Estimated by a model fitted to DFT

crystal, symmetry, system, method, remark, result
α-quartz SiO2, -, Li on Si's site next to Zr on Si's site, ML-HSE06, -, binding energy at E_F = the valence band's top 1.64 eV
bixbyite In2O3, Ia-3, C_O-Sc_In pair, ML-HSE06, -, charge-neutral pair binding energy 0.21 eV
orthorhombic HfO2 (hafnium oxide), "Pca21, No. 29", complex formed by an interstitial vanadium atom and Sr incorporated on the Hf sublattice, ML-HSE06 hybrid DFT, shallow levels aren't counted, transition level above valence band (-2/-3) 5.19 eV
sapphire (Al2O3), -, Ti_Al-C_i complex, estimated HSE06, -, energy released by the reaction Ti_Al(+1) + C_i(+4) → Ti_Al–C_i(+5) -1.69 eV